Q: What does ML-r2SCAN shifted to the HSE06 gap give for CsRaLuWO₆ [F-43m]?
A: The Abbe no. is 24.0.

Q: What does ML-r2SCAN+U shifted to the HSE06 gap give for ZnMg(SO₄)₂ [I-4m2]?
A: The Abbe no. is 81.

Q: What does ML-r2SCAN shifted to the HSE06 gap give for PbZnCr₂O₈ [P-3m1]?
A: The Abbe no. is 13.5.

Q: What does ML-r2SCAN+rVV10 shifted to the HSE06 gap give for TlEu₂Cl₅ [P2₁/c]?
A: The Abbe no. is 25.5.

Task: estimate the ML-r2SCAN+U+rVV10 shifted to the HSE06 gap result for MgCa₃F₈ [R-3m].
Answer: Abbe no. 105

Task: estimate the ML-r2SCAN+rVV10 shifted to the HSE06 gap result for C20H14N2O8 [P-1].
Answer: Abbe no. 11.8

Task: estimate the ML-r2SCAN with independent particles and HSE06's gap result for KAmW₂O₈ [C2/m].
Answer: Abbe no. 31.8

Q: What does ML-r2SCAN shifted to the HSE06 gap give for KTa(SbO₄)₂ [C2/m]?
A: The Abbe no. is 34.8.

Q: What does ML-r2SCAN shifted to the HSE06 gap give for trirutile Li₂TiF₆?
A: The Abbe no. is 51.8.

Q: What does ML-r2SCAN shifted to the HSE06 gap give for NaAg₂TlCl₆ [R3]?
A: The Abbe no. is 8.3.

Task: estimate the ML-r2SCAN+U+rVV10 shifted to the HSE06 gap result for RbMn₂Cl₅ [Cmcm].
Answer: Abbe no. 38.7

Task: estimate the ML-r2SCAN shifted to the HSE06 gap + spin-orbit coupling result for AcGaWO₆ [P312].
Answer: Abbe no. 24.7